crystal	space group	functional	remark	result
HfNiAs	Pnma	ML-r2SCAN	-	room-temperature resistivity 67 μΩ cm
Fe3Si/GaAs(110)	-	ML-r2SCAN with HSE06 band edges	this method failed a lab check	n-type SBH 0.46 eV